formula  space group  case  functional  remark  result
Co$_{21}$Ge$_{2}$B$_{6}$  Fm$\bar{3}$m  (100) slab  an ML model of the study of adsorption in HSE06+D4 (starting from r2SCAN's structures)  -  adsorption energy ΔE_H calculated with HSE06+D4 -0.82 eV
TlRaF$_{5}$  P2$_{1}$  -  ML-r2SCAN  -  hole effective mass 7.4 m_e
Sn$_{4}$Y$_{3}$  Immm  -  ML-r2SCAN  -  estimated band gap 0.00 eV
Zr$_{4}$BN$_{3}$  C2/m  (001) slab  ML-r2SCAN  -  workfunction 3.30 eV
Zn$_{5}$Si$_{5}$Se$_{3}$S$_{2}$  C2  -  ML-r2SCAN  -  electron effective mass 0.36 m_e
P3121 Se(10-10) on I4/mmm La2O2Te(103), fit 2  -  -  ML-r2SCAN+rVV10  this method failed a lab check  ideal work of separation (W$_{sep}$) 0.45 J/m^2
MgSr$_{2}$O$_{2}$Cl$_{2}$  I4/mmm  oxygen vacancy (V$_{\mathrm{O}}$)  ML-r2SCAN with HSE06 band edges  further charges may be stable  donor level (+/0) above E$_{v}$ 3.56 eV
Pd$_{12}$ZrMg$_{3}$La$_{8}$  P1  -  ML-r2SCAN  -  shear modulus G 21.4 GPa
melt-quenched amorphous Si$_{0.67}$Y$_{0.33}$O$_{1.117}$N$_{0.479}$  -  -  an ML model of a learned potential  -  mass density (ρ) 3.57 g/cm³
SnAsS  Pnma  arsenic–sulfur anti-site defect pair, charge: 0  ML-r2SCAN  -  energy cost of swapping two nearby atoms 0.86 eV
GaTa$_{2}$C  P6$_{3}$/mmc  -  ML-r2SCAN  -  ρ(300 K) 18.7 micro-ohm cm
Hf2Ti3Ir  P63/mmc  -  ML-r2SCAN  -  bulk modulus B$_{0}$ 142 GPa
Cs$_{2}$P$_{3}$  Fmmm  -  ML-r2SCAN and r2SCAN+rVV10  -  static dielectric constant κ 7.3
In$_{4}$Au$_{2}$Pd$_{3}$  C2/m  -  ML-r2SCAN  -  plasma frequency 6.30 eV
Ga$_{2}$Sc$_{3}$Ge$_{3}$  Cmcm  -  ML-r2SCAN  -  heat of formation -0.63 eV/atom
GaIr3  R3m  -  ML-r2SCAN  -  ρ(300 K) 34.3 micro-ohm cm